{"compound": "Sn₂HfO₄ (tin hafnium oxide)", "space_group": "I4/mmm", "system": "at 300 K", "method": "ML-r2SCAN", "lattice contribution to thermal conductivity in the isotopically pure limit [W/m·K]": 4.6}
{"compound": "Cs4 Ge1 Hg2 Sn1 Te8", "space_group": "P1̄", "method": "ML-r²SCAN+rVV10", "isotropic average of the lattice thermal conductivity tensor at 300 K without isotopic disorder (phonon Boltzmann equation, r2SCAN meta-GGA) [W/m·K]": 0.240}
{"compound": "Ga6 Hg2 N2 Te7", "space_group": "C2/m", "system": "at 300 K", "method": "ML-r²SCAN+rVV10", "lattice contribution to thermal conductivity in the isotopically pure limit [W/m·K]": 1.56}
{"compound": "strontium selenogallate (SrGa₂Se₄)", "space_group": "P4/m", "method": "ML-r2SCAN", "isotropic average of the lattice thermal conductivity tensor at 300 K without isotopic disorder (phonon Boltzmann equation, r2SCAN meta-GGA) [W/m·K]": 2.57}
{"compound": "Ag1 I1 Te3", "space_group": "Pmna", "system": "at 300 K", "method": "ML-r²SCAN+rVV10", "lattice contribution to thermal conductivity in the isotopically pure limit [W/m·K]": 0.44}
{"compound": "Al3 As1 Ga4 P6", "space_group": "I4̄2d", "system": "at 300 K", "method": "ML-r2SCAN", "lattice contribution to thermal conductivity in the isotopically pure limit [W/m·K]": 43}
{"compound": "Li₃AgSe₂ (lithium silver selenide)", "space_group": "Ibam", "method": "ML-r2SCAN", "isotropic average of the lattice thermal conductivity tensor at 300 K without isotopic disorder (phonon Boltzmann equation, r2SCAN meta-GGA) [W/m·K]": 2.14}
{"compound": "Cu1 Hf1 Mg3 Ni12 O18", "space_group": "P1̄", "system": "at 300 K", "method": "ML-r2SCAN", "lattice contribution to thermal conductivity in the isotopically pure limit [W/m·K]": 11.9}
{"compound": "AuAlSe₂ (gold aluminum selenide)", "space_group": "P6₃/mmc", "method": "ML-r2SCAN", "isotropic average of the lattice thermal conductivity tensor at 300 K without isotopic disorder (phonon Boltzmann equation, r2SCAN meta-GGA) [W/m·K]": 9.5}
{"compound": "K₄Ag₂Se (potassium silver selenide)", "space_group": "I4̄2d", "method": "ML-r2SCAN", "isotropic average of the lattice thermal conductivity tensor at 300 K without isotopic disorder (phonon Boltzmann equation, r2SCAN meta-GGA) [W/m·K]": 0.45}
{"compound": "Li₂PdO₃ (lithium palladium oxide)", "space_group": "P6₃cm", "method": "ML-r2SCAN", "isotropic average of the lattice thermal conductivity tensor at 300 K without isotopic disorder (phonon Boltzmann equation, r2SCAN meta-GGA) [W/m·K]": 16.7}
{"compound": "Mg₂PbO₄ (magnesium lead oxide)", "space_group": "Imma", "system": "at 300 K", "method": "ML-r2SCAN", "lattice contribution to thermal conductivity in the isotopically pure limit [W/m·K]": 15.4}
{"compound": "Ti₂SnRuO₈ (titanium tin ruthenium oxide)", "space_group": "P3₂21", "system": "temperature: 300", "method": "ML-r2SCAN", "isotropic average of the lattice thermal conductivity tensor at 300 K without isotopic disorder (phonon Boltzmann equation, r2SCAN meta-GGA) [W/m·K]": 7.7}
{"compound": "Mn₂AuAlTe₄ (manganese gold aluminum telluride)", "space_group": "I4̄2m", "system": "temperature: 300", "method": "ML-r2SCAN", "isotropic average of the lattice thermal conductivity tensor at 300 K without isotopic disorder (phonon Boltzmann equation, r2SCAN meta-GGA) [W/m·K]": 0.95}
{"compound": "B3 La1 O7 Sr1", "space_group": "I4̄3d", "system": "at 300 K", "method": "ML-r2SCAN", "lattice contribution to thermal conductivity in the isotopically pure limit [W/m·K]": 2.35}
{"compound": "Ge1 Mo1 O6 Ti1", "space_group": "P3̄1c", "system": "at 300 K", "method": "ML-r²SCAN+U", "lattice contribution to thermal conductivity in the isotopically pure limit [W/m·K]": 8.9}
{"compound": "SrLa₂O₆ (strontium lanthanum oxide)", "space_group": "Cmcm", "system": "at 300 K", "method": "ML-r2SCAN", "lattice contribution to thermal conductivity in the isotopically pure limit [W/m·K]": 3.15}
{"compound": "Nd2 Se18 Si6 Zn3", "space_group": "P6₃/m", "system": "temperature: 300", "method": "ML-r2SCAN", "isotropic average of the lattice thermal conductivity tensor at 300 K without isotopic disorder (phonon Boltzmann equation, r2SCAN meta-GGA) [W/m·K]": 0.70}
{"compound": "As2 Be1 Ge1", "space_group": "P4̄m2", "system": "temperature: 300", "method": "ML-r2SCAN", "isotropic average of the lattice thermal conductivity tensor at 300 K without isotopic disorder (phonon Boltzmann equation, r2SCAN meta-GGA) [W/m·K]": 78}
{"compound": "Cd2 S1 Se2 Zn1", "space_group": "Cmc2₁", "system": "at 300 K", "method": "ML-r²SCAN+rVV10", "lattice contribution to thermal conductivity in the isotopically pure limit [W/m·K]": 5.0}
{"compound": "Co4 Gd3 O19 Sb1 Te3", "space_group": "P2₁2₁2₁", "system": "at 300 K", "method": "ML-r²SCAN+U", "lattice contribution to thermal conductivity in the isotopically pure limit [W/m·K]": 1.99}
{"compound": "As1 P1 Ru1", "space_group": "Pmn2₁", "system": "temperature: 300", "method": "ML-r2SCAN", "isotropic average of the lattice thermal conductivity tensor at 300 K without isotopic disorder (phonon Boltzmann equation, r2SCAN meta-GGA) [W/m·K]": 36}
{"compound": "Li6Co2O7", "space_group": "P-1", "system": "at 300 K", "method": "ML-r²SCAN+U", "lattice contribution to thermal conductivity in the isotopically pure limit [W/m·K]": 8.2}
{"compound": "B1 Fe1 O4 Sn1", "space_group": "P1̄", "system": "at 300 K", "method": "ML-r²SCAN+U", "lattice contribution to thermal conductivity in the isotopically pure limit [W/m·K]": 2.96}
{"compound": "Ni₂GaAlS₅ (nickel gallium aluminum sulfide)", "space_group": "P3m1", "system": "at 300 K", "method": "ML-r2SCAN", "lattice contribution to thermal conductivity in the isotopically pure limit [W/m·K]": 12.8}
{"compound": "KAl3FeTe5", "space_group": "C2/c", "system": "at 300 K", "method": "ML-r²SCAN+rVV10", "lattice contribution to thermal conductivity in the isotopically pure limit [W/m·K]": 0.85}
{"compound": "Ca2La2Zr2WO12", "space_group": "P-1", "system": "at 300 K", "method": "ML-r2SCAN", "lattice contribution to thermal conductivity in the isotopically pure limit [W/m·K]": 2.11}
{"compound": "LuCuSe2", "space_group": "P21212", "system": "at 300 K", "method": "ML-r2SCAN", "lattice contribution to thermal conductivity in the isotopically pure limit [W/m·K]": 1.32}
{"compound": "Hg2 K1 Li2 Na1 O4", "space_group": "Cc", "system": "at 300 K", "method": "ML-r2SCAN", "lattice contribution to thermal conductivity in the isotopically pure limit [W/m·K]": 1.65}
{"compound": "Al2 O6 Te1 Zn1", "space_group": "P2₁/c", "system": "at 300 K", "method": "ML-r²SCAN+U", "lattice contribution to thermal conductivity in the isotopically pure limit [W/m·K]": 5.0}
{"compound": "Cs1 La1 Li4 Te7 Th1 Zn1", "space_group": "Cmcm", "method": "ML-r²SCAN+rVV10", "isotropic average of the lattice thermal conductivity tensor at 300 K without isotopic disorder (phonon Boltzmann equation, r2SCAN meta-GGA) [W/m·K]": 1.04}
{"compound": "zirconium(IV) nitride (Zr₃N₄)", "space_group": "I4̄3d", "system": "at 300 K", "method": "ML-r²SCAN+rVV10", "lattice contribution to thermal conductivity in the isotopically pure limit [W/m·K]": 8.9}